A fitted model's guesses for possibly hypothetical materials (not first-principles results):

With ML-r²SCAN, we obtain for a-Al–Si–O–N (34.8 at.% Al, 7.6 at.% Si, 38 at.% O and 19.6 at.% N) (remark: a learned potential made the glass) a formation energy per atom of -2.4 eV/atom. With ML-r²SCAN, we obtain for amorphous Si76Mg20In4 oxide (remark: a learned potential made the glass) a static relative permittivity of 5.3. Calculations on Lu7V8InO16(O2)8 (space group Cm) with ML-r²SCAN yield a rigidity modulus of 51 GPa. With ML-HSE, we obtain for Y3(BO3)S3 (space group P-1) an estimated E_gap of 2.6 eV. With ML-r²SCAN, we obtain for Sr5Ca3ScTaS6O6 (space group P-1) (at T = 300 K) a lattice thermal conductivity κ_l in the absence of isotopic disorder of 2.6 W/(m·K). Calculations on the YScPtAu(100) surface (space group P4mm) with ML-RPBE yield a work function φ of 3.8 eV. Calculations on the CsPSe3(021) surface (space group P21) with ML-r²SCAN+rVV10 yield a surface energy γ of 0.2 J/m2. Calculations on the interface of PbSnO3 with La0.5Bi0.5Al0.25Sc0.75O3, coherently strained to (001)-oriented KTaO3 with an ML model of a dielectric-dependent hybrid + spin-orbit coupling (remark: this method failed a lab check) yield a conduction band offset E_c(La0.5Bi0.5Al0.25Sc0.75O3) − E_c(PbSnO3) of 0.9 eV. With ML-r²SCAN, we obtain for melt-quenched amorphous Se49B32As19 (remark: a learned potential made the glass) a static relative permittivity of 9. With ML-r²SCAN, we obtain for melilite-type Sr2ZnGe2O7 a static dielectric constant of 10. Calculations on melt-quenched amorphous Ta2O5-ZrO2-Al2O3-SiO2 (molar ratio 32.6:44.9:12.3:10.1) with ML-r²SCAN+rVV10 (remark: a learned potential made the glass) yield a density of 6.1 g/cc. Calculations on the Tl(0001)/Mg-terminated KMgF3(001) (cubic perovskite type) interface with ML-r²SCAN+rVV10 with HSE06 band edges yield an electron barrier height of 4.1 eV.